1. orthorhombic Np₈SCl₁₆O₈F₃ in Cmmm, no. 65: ML-r2SCAN enthalpy of formation -2.7 eV/atom
2. rhombohedral Rb₃Li₃P₂ in R3̄m, no. 166, 300 K: ML-r2SCAN phonon thermal conductivity of the isotopically pure crystal 1.1 W/(m K)
3. Ir3Zr on amorphous Al2O3 with 4.5 O/nm² between them: ML-r2SCAN (remark: a learned potential made the glass; this method failed a lab check) EWF 4.9 eV
4. Cu3NbS4 in P-43m, interstitial S: ML-HSE06 (remark: further charges may be stable) acceptor level (0/1−) above E_v 2.2 eV
5. MoW2Se4S2 in P21/c: ML-r²SCAN+rVV10 conduction-band effective mass 0.6 m₀
6. largely disordered Y3Mo on amorphous HfO2 with 2 O/nm² between them: ML-r2SCAN (remark: a learned potential made the glass; this method failed a lab check) EWF 3.4 eV
7. cubic Cu₃CdSi₄O₁₂ in Im3̄, no. 204: ML-r²SCAN+U (remark: without LO-TO splitting) highest phonon wavenumber at q = 0 (without LO–TO splitting) 827 cm-1
8. monoclinic YNbO₄ in P2/c, no. 13, 300 K: ML-r2SCAN phonon thermal conductivity of the isotopically pure crystal 6 W/(m K)
9. glassy TaNH (atomic ratio Ta:N:H = 40:35:25, ρ = 2.366 g/cm³): ML-r²SCAN+rVV10 (remark: a learned potential made the glass) energy of formation ΔE_f -0.7 eV/atom
10. triclinic BaTi₆O₁₃ in P1̄, no. 2, Pb_Ti defect: an ML model of the study of a defect (r²SCAN, against HSE06's band edges) (remark: further charges may be stable) E_f(defect) at E_F = (E_V + E_C)/2 for the most favorable chemical potentials 1.8 eV
11. amorphous Ba39B37Al24 oxide: ML-r2SCAN (remark: a learned potential made the glass) static dielectric constant 10
12. NiAl(110) on AlN(11−20) (wurtzite structure): ML-r²SCAN+rVV10 with HSE06 band edges n-type Schottky barrier 3.0 eV